Surrogate-model predictions

Crystal, Method, Remark, Interfacial work of separation [J/m²]
Fm-3m Co(110) on Pnma TlF3(101), estimated r2SCAN+rVV10, this method failed a lab check: work of separation, 2.75
Pm-3m ZrIr3(100) on Pbca ZnAs(010), estimated r2SCAN+rVV10, this method failed a lab check: work of separation, 2.8
Pd3Sn(111) (Pm-3m)/LaB6(111) (Pm-3m) stack, estimated r2SCAN+rVV10, -, 2.48
Ti2AlC(0001) (P6_3/mmc)/La(111) (Fm-3m) stack, estimated r2SCAN+rVV10, -, 2.73
Pb(001) on top of ZnF2(100), estimated r2SCAN+rVV10, "this method has passed no lab check, and failed one on pairs that react", 0.39
Pm-3m ThTe(110) on Fd-3m Ge(111), estimated r2SCAN+rVV10, this method failed a lab check: work of separation, 1.94
BaTe2(112) (I4/mcm)/Cs2P3(001) (Fmmm) stack, estimated r2SCAN+rVV10, -, 0.29
Nb3B4(001) (Immm)/ScAl3(100) (Pm-3m) stack, estimated r2SCAN+rVV10, -, 3.45
P4/mmm BaNb4O6(001) on Pa-3 RuS2(100), estimated r2SCAN+rVV10, this method failed a lab check: work of separation, 1.42
NiSi2(111) (Fm-3m)/Nb4O5(201) (P4_2/nmc) stack, estimated r2SCAN+rVV10, -, 1.75
BaNbO3(110) (Pm-3m)/AgLaOS(102) (P4/nmm) stack, estimated r2SCAN+rVV10, this method failed a lab check: work of separation, 1.41
Fddd TiGe2(001) on Fm-3m Mg2Ge(110), estimated r2SCAN+rVV10, this method failed a lab check: work of separation, 1.73
Ba(110) on Nb2C(01−12) (anti-CdI2 structure), estimated r2SCAN+rVV10, "this method has passed no lab check, and failed one on pairs that react", 1.65
Pnnm FeAs2(010) on P-3m1 MgO2H2(0001), estimated r2SCAN+rVV10, -, 0.29
Pt2Si(112) (I4/mmm)/Si3Ge(110) (P-4m2) [diamond structure (100)] stack, estimated r2SCAN+rVV10, this method failed a lab check: work of separation, 2.56
HoMg(100) (Pm-3m)/SnO(001) (P4/nmm) stack, estimated r2SCAN+rVV10, this method failed a lab check: work of separation, 1.56
Ca(001) on top of Ti-terminated TiB2(0001), estimated r2SCAN+rVV10, "this method has passed no lab check, and failed one on pairs that react", 2.05
Ni3S2(21-31) (R32)/TaN(10-11) (P-6m2) stack, estimated r2SCAN+rVV10, -, 3.13
ScPt(110) (Pm-3m)/In2Si2O7(110) (C2/m) stack, estimated r2SCAN+rVV10, this method failed a lab check: work of separation, 2.43
Pm-3m VIr3(110) on Pm-3m Ca3PN(110), estimated r2SCAN+rVV10, this method failed a lab check: work of separation, 2.66
Fm-3m PbS(110) on Cmcm InVO4(011), estimated r2SCAN+rVV10, -, 0.54
Rh2P(100) (Fm-3m)/CaCd2As2(0001) (P-3m1) stack, estimated r2SCAN+rVV10, this method failed a lab check: work of separation, 2.32
MoTe2(0001) (P6_3/mmc)/6H SiC(0001)A stack, estimated r2SCAN+rVV10, -, 0.61
YB6(110) (Pm-3m)/CrN(100) (Fm-3m) stack, estimated r2SCAN+rVV10, this method failed a lab check: work of separation, 2.88